Surrogate-model predictions for materials that may not exist (not first-principles results).

Calculations on the F_{O} defect in hexagonal AgCuAl2O4 (space group P-6m2) (in the growth regime where the defect forms most readily) with ML-r²SCAN with HSE06 band edges (remark: further charges may be stable) yield a ΔHf (EF = E_VBM + Eg/2) of 1.90 eV.

With ML-r²SCAN+rVV10, we obtain for a film of cubic HfO2 (110) on cubic RbH (110) (remark: this method failed a lab check) an ideal work of separation of 1.37 J m⁻².

Calculations on cubic Sr4ScTi3O12 (211) (space group Im-3m) with ML-r2SCAN yield a surface energy σ of 1.18 J m⁻².

Calculations on amorphous Al67La33 oxynitride with 50% N with ML-r²SCAN+rVV10 (remark: a learned potential made the glass) yield a mass per unit volume of 4.52 g/cm³.

Calculations on K2PdSb2S5 (space group Cmcm) with ML-HSE06 yield an estimated band gap of 1.63 eV.

Calculations on a pair of Gd_Tl and Tl_Gd antisite defects in rhombohedral TlGdO2 (space group R-3m) (charge: 0) with ML-r²SCAN+rVV10 yield an energy required to interchange two atoms on nearby lattice sites of 2.22 eV.

Calculations on P42/mnm TaO2(110) on Cmc21 SrBi2Ta2O9(100) with ML-r²SCAN+rVV10 with HSE06 band edges (remark: this method failed a lab check) yield a ΦBn of 0.57 eV.

Calculations on the interface between Sn (100) and La2SiO5 (100) (X1 oxyorthosilicate type) with ML-r²SCAN+rVV10 with HSE06 band edges yield a ΦBn of 2.58 eV.

With ML-HSE06 + SOC, we obtain for InGaAs (In content 12.5%)/AlAsP (P content 18.75%), pseudomorphic on GaAs(001) (remark: this method failed a lab check) an Ec(AlAs0.8125P0.1875) - Ec(In0.125Ga0.875As) of 0.15 eV.

Calculations on the β-Ga2O3 (-201)/ZrGa2 interface with ML-r²SCAN with HSE06 band edges (remark: this method failed a lab check) yield a ΦBn of -0.20 eV.

Calculations on Mo6AgTe6 in bilayer form with ML-r²SCAN+rVV10 (remark: this method failed a lab check) yield a W_sep of 0.348 J m⁻².

With ML-HSE06 + SOC, we obtain for InGaAs (In content 68.75%)/GaAsSb (Sb content 25%), pseudomorphic on GaAs(001) (remark: this method failed a lab check) an Ec(GaAs0.75Sb0.25) - Ec(In0.6875Ga0.3125As) of 0.54 eV.

Calculations on P63/mmc Ti(10-11) on I41/amd ZrSiO4(110) with ML-r²SCAN+rVV10 (remark: this method failed a lab check) yield an ideal work of separation of 2.51 J m⁻².

Calculations on orthorhombic Ca2Pt4Al3 (001) (space group Cmce) with ML-r2SCAN yield an electron work function of 3.64 eV.

With ML-HSE06, we obtain for triclinic BiTiSbO6 (space group P1) an ε(0) of 29.7.

With ML-r2SCAN, we obtain for a-La27.3Ti10.6O62.1 (remark: a learned potential made the glass) a static relative permittivity of 24.7.